crystal	method	remark	mean bond length [Å]
melt-quenched amorphous SnO2-GeO2-WO3 (34 mol% GeO2 and 8 mol% WO3, balance SnO2)	ML-r2SCAN+rVV10	a learned potential made the glass	1.964